compound, symmetry, case, theory, remark, result
ZrN(100) contact to 1L-MoTe2, -, -, ML-r²SCAN+rVV10 with HSE06 band edges, this method failed a lab check, n-type barrier height 0.40 eV
HfRhPdZn, F-43m, -, ML-r²SCAN, -, formation energy from the elements -0.75 eV atom⁻¹
ZrTe2 contact to 1L-ZrS2, -, -, ML-r²SCAN+rVV10, -, unrelaxed interfacial cleavage energy 0.24 J/m²
cubic MgAu(100) on cubic CaO(100), -, -, ML-r²SCAN+rVV10, this method failed a lab check, work of separation W_sep 0.89 J/m²
NaLiTeO3, P-3m1, -, ML-HSE, -, predicted E_gap 4.59 eV
Sc2Rh5Si, Cmmm, "Rh_Si + Si_Rh antisite pair, charge: 0", ML-r²SCAN, -, formation energy of a close antisite pair 1.88 eV
Pt(111)/CaO(001) interface, -, -, ML-r²SCAN+rVV10 with HSE06 band edges, -, n-type barrier height 3.37 eV
cubic KBr(110) contacted by face-centered cubic Pt(111), -, -, ML-r²SCAN+rVV10 with HSE06 band edges, this method failed a lab check, n-type barrier height 2.69 eV
Cu2MnGeTe4, I-42m, -, ML-r²SCAN, -, static dielectric constant ε_0 15.1
SrAgP, P-62m, point defect V_Sr, ML-HSE, further charges may be stable, acceptor level (0/-1) above E_v 0.00 eV
HgCdSbCl, Pmma, "point defect V_Cd (q = 0), Cd-rich", ML-r²SCAN+rVV10, -, ΔE_f 1.54 eV
Ca4Gd2Sn3O8, P4_2/mcm, "Ca_Gd + Gd_Ca antisite pair, charge: 0", ML-r²SCAN, -, formation energy of a close antisite pair 0.31 eV
MoSi2(110) contact to 1L-GaTe, -, -, ML-r²SCAN+rVV10, -, unrelaxed interfacial cleavage energy 0.81 J/m²
bilayer of Ti6AgTe6, -, -, ML-r²SCAN+rVV10, this method failed a lab check, ideal work of separation 0.403 J/m²
Co3Mo4(PO4)6, P-1, -, ML-r²SCAN+U and HSE06, -, static dielectric constant ε_0 7.8
amorphous Se50Ge36As9S5, -, -, ML-r²SCAN+D3, a learned potential made the glass, energy of formation (E_form) -0.14 eV atom⁻¹
Na2MgF4, P2_1/c, -, ML-r²SCAN, -, hole effective mass m_p* 13.8 m_e
MgTa2Ir3Sb3, Cc, -, ML-HSE, -, predicted E_gap 1.51 eV
CoP3, Im-3, "O on P's site, in the growth that favours it most", ML-r²SCAN with HSE06 band edges, further charges may be stable, midgap formation energy 2.15 eV
layered perovskite Ca3Ti2O7(110) deposited on chalcopyrite CuBS2(101), -, -, ML-r²SCAN+rVV10 with HSE06 band edges, -, valence band discontinuity ΔE_v (positive if higher in Ca3Ti2O7) -2.30 eV
Bi2O3 (10-10), P31c, -, ML-r²SCAN+rVV10, -, γ_surf 0.61 J/m²
Pm-3m LuPd(110) on Fm-3m ThO2(111), -, -, ML-r²SCAN+rVV10 with HSE06 band edges, this method failed a lab check, n-type barrier height 1.56 eV
B3 BeTe(110) deposited on orthorhombic MgGeN2(100), -, -, ML-r²SCAN+rVV10 with HSE06 band edges, -, valence band discontinuity ΔE_v (positive if higher in BeTe) 1.68 eV
amorphous Ga16Ge19S65, -, -, an ML model of a learned potential, -, density 2.82 g/cm^3
HfCuGe, I4/mmm, "Cu and Ge on each other's sites, charge: 0", ML-r²SCAN, -, formation energy of a close antisite pair 1.85 eV
cubic AgCl(110) deposited on tetragonal TlInTe2(100), -, -, ML-r²SCAN+rVV10 with HSE06 band edges, -, valence band discontinuity ΔE_v (positive if higher in AgCl) -0.81 eV
Hf3P4, C2/m, -, ML-r²SCAN, without LO-TO splitting, highest Γ-point phonon frequency 382 1/cm
Tl(0001)/NaCl(110) interface, -, -, ML-r²SCAN+rVV10, this method failed a lab check, work of separation W_sep 0.30 J/m²
"junction between Al0.875Ga0.125P0.75Sb0.25 and Si0.125Ge0.875, coherently strained to (001)-oriented GaAs", -, -, ML-HSE06+SOC, this method failed a lab check, valence band discontinuity ΔE_v (positive if higher in Al0.875Ga0.125P0.75Sb0.25) -0.85 eV
Ir2SnB, Pmmn, -, ML-r²SCAN, -, compression modulus 213 GPa
Sr2ZrTiS6, Cm, -, ML-r²SCAN, -, electronic part of the relative permittivity at the r²SCAN level 9.0
MnBeS2, Pmc21, "Be migration by the vacancy mechanism, charge: 2, path: the easiest", ML-HSE06 on a learned potential's paths, -, migration energy barrier 1.22 eV